Estimates from a network trained on simulations for real and hypothetical materials (not first-principles results):

| Crystal | Space group | Functional | Hole mass [m_e] |
|---|---|---|---|
| Se4 Tl2 Zn3 | P42/m | ML-r2SCAN+rVV10 | 0.7 |
| Fr1 Ge1 O5 Pu1 | C2/c | ML-r2SCAN | 6 |
| BaCWO6 | P312 | ML-r2SCAN | 2.8 |
| I6 K2 O18 Ti1 | R-3 | ML-r2SCAN | 5 |
| Ca2 O5 Sb2 | P21/c | ML-r2SCAN+rVV10 | 1.2 |
| H28 N2 Pb20 S4 | P-1 | ML-r2SCAN+rVV10 | 0.9 |
| As1 Cu1 Ga6 S5 | C2/c | ML-r2SCAN | 0.8 |
| Ca1 Cs6 S4 | P63mc | ML-r2SCAN+rVV10 | 4 |